Rough figures, taken from calculations and perturbed at random.

Applied to Al on Hf's site next to Y on Hf's site in HfZrO4 (Pc, an ordered alloy) (remark: the host may rearrange around Al_Hf–Y_Hf(0)), approximate PBE0 gives the (0/2-) charge transition level above the VBM as 1.40 eV.
Approximate PBE0 puts the (+/0) charge transition level above the VBM for a Vac_O-La_Hf pair in ferroelectric orthorhombic hafnium(IV) oxide at 4.55 eV.
Based on approximate PBE0, the (-/2-) charge transition level above the VBM for a F_O-Al_Hf pair in monoclinic hafnium zirconate (Pc, an ordered alloy) is estimated at 5.5 eV.
The approximate DFT-r2SCAN prediction for the (+/0) charge transition level above the VBM of a Li_Ga-Hf_Ga pair in monoclinic gallium sesquioxide is -0.20 eV.
According to approximate DFT-HSE06, the (+/-) charge transition level above the VBM for a Ti_Al-Ge_Al pair in corundum (aluminum(III) oxide) equals about 5.55 eV.
For the (+/-) charge transition level above the VBM of La on Hf's site next to S on O's site in monoclinic HfO2 (P21/c) (remark: a level of La_Hf–S_O may be missing), approximate DFT-HSE06 yields about 2.22 eV.
The approximate DFT-r2SCAN (2+/+) charge transition level above the VBM for N on O's site next to Sc on Hf's site in HfO2 (Pca21) is 0.64 eV.
The predicted acceptor ionization energy (0/-) for a Ca_La-Ca_La pair in rhombohedral perovskite lanthanum aluminium oxide, using approximate DFT-HSE06, is 0.53 eV.
Within approximate DFT-r2SCAN, the acceptor ionization energy (0/-) for a F_i-Be_Ga pair in gallium mononitride (remark: Be_Ga–F_i can rearrange into a lower defect) comes to about 1.16 eV.
Property: (2+/+) charge transition level above the VBM; system: a Zr_Al-Ti_Al pair in sapphire (aluminum(III) oxide); approximate PBE0 value: 3.38 eV.
At the approximate DFT-r2SCAN level, the (+/0) charge transition level above the VBM for a N_B-Be_B pair in h-boron nitride (P63/mmc) is about 0.98 eV.
In the approximate DFT-HSE06 description of a Zr_Ga-N_O pair in monoclinic gallium sesquioxide, the (2+/+) charge transition level above the VBM is about 1.41 eV.
Question: For a Ta_Hf-Al_Zr pair in monoclinic hafnium zirconate (Pc, an ordered alloy), what is the acceptor ionization energy (0/-) in approximate DFT-r2SCAN? Answer: 3.9 eV.
For the acceptor ionization energy (0/-) for Ga on As's site next to Sn on Ga's site in zinc-blende GaAs (F-43m) (remark: Ga_As–Sn_Ga(0) can rearrange into a lower defect; Ga_As–Sn_Ga(-1) can rearrange into a lower defect), the approximate DFT-r2SCAN value is 0.49 eV.
Property: (-/2-) charge transition level above the VBM; system: a Mg_Al-Be_Al pair in aluminium nitride; approximate DFT-HSE06 value: 1.90 eV.
Estimated acceptor ionization energy (0/-) for a Vac_Se-N_Se pair in 2H-tungsten(IV) selenide (approximate DFT-HSE06): 0.8 eV.
For the (2+/+) charge transition level above the VBM for a S_O-N_O pair in zinc monoxide (remark: N_O–S_O can rearrange into a lower defect), the approximate PBE0 value is 1.07 eV.
With the approximate DFT-HSE06 functional, the (+/0) charge transition level above the VBM for an Y_Zr-La_Zr pair in monoclinic zirconium(IV) oxide (P21/c) (remark: the host may rearrange around La_Zr–Y_Zr(+1)) works out to 0.3 eV.
